Predictions of a model fitted to DFT for materials that may not exist

[ML-r2SCAN with hybrid band edges] Mg₂Y₂O₅/indium arsenide stack (remark: a learned potential made the glass; this method failed a lab check): CBM of Mg₂Y₂O₅ relative to InAs = 3.08 eV
[ML-r2SCAN+rVV10] silicon disulfide (010) [Ibam] on strontium oxide (100) [Fm3̄m], lattice match 2 (remark: this method failed a lab check): work of separation W_sep = 0.24 J/m2
[ML-r2SCAN] orthorhombic Ta₄Pb₂N in No. 55: formation energy from the elements = -0.23 eV atom⁻¹
[ML-r2SCANh] monoclinic Gd₇LuGa₈O₂₄ in No. 8: predicted energy band gap = 5.56 eV
[ML-r2SCAN] Tl2Te in Fm-3m: r2SCAN-BTE orientationally averaged lattice thermal conductivity at 300 K in the isotopically pure limit = 0.73 W/(m K)
[ML-r2SCAN+rVV10] Fm-3m Al(100) on Cmc21 SrBi2Ta2O9(100) (remark: this method failed a lab check): work of separation W_sep = 2.72 J/m2
[ML-r2SCAN] Ta8AsS in Amm2: formation energy from the elements = -0.33 eV atom⁻¹
[ML-r2SCAN+rVV10 with HSE06 band edges] MgMoN₂(101̄0) [P6₃/mmc]/CZTS(100) [I4̄] heterojunction, lattice match 2: VBM of MgMoN₂ relative to Cu₂ZnSnS₄ = 0.97 eV
[ML-r2SCAN] amorphous SiO2/HfO2 with an oxide layer of 50% Ho and 50% Sc (remark: a learned potential made the glass; this method failed a lab check; the HfO2 is largely crystalline): V_t shift = -0.247 V
[an ML model of a dielectric-dependent hybrid+SOC] CaSn₀.₇₅Hf₀.₂₅O₃/barium zirconate heterostructure on BaSnO₃(001) (remark: this method failed a lab check): VBM of CaHf₀.₂₅Sn₀.₇₅O₃ relative to BaZrO₃ = -0.20 eV
[ML-r2SCAN+rVV10 with HSE06 band edges] magnesium chloride (0001) [P3̄m1]/barium hydride chloride (001) [P4/nmm] heterojunction: VBM of MgCl₂ relative to BaHCl = -2.83 eV
[ML-PBEsol] monoclinic ordered MgHf₀.₅Ti₀.₅N₂(010) slab in No. 9: surface energy γ = 1.69 J/m2
[an ML model of a dielectric-dependent hybrid+SOC] β-Ga₁.₂₅Al₀.₇₅O₃/β-AlGaO₃ heterostructure on β-Al₁.₂₅In₀.₅Ga₀.₂₅O₃(2̄01) (remark: this method failed a lab check): VBM of β-Al₀.₇₅Ga₁.₂₅O₃ relative to β-AlGaO₃ = 0.07 eV
[an ML model of a dielectric-dependent hybrid+SOC] strontium stannate/silver tantalate heterostructure on BiSc₀.₇₅In₀.₂₅O₃(001) (remark: this method failed a lab check): VBM of SrSnO₃ relative to AgTaO₃ = -1.15 eV
[ML-r2SCAN+rVV10] Rb2PaZn8Ag2Te5Se7 in I-4m2: average electron effective mass = 0.37 m0
[ML-r2SCAN] monoclinic KAgGe₄S₂ in No. 15: G-modulus = 23.2 GPa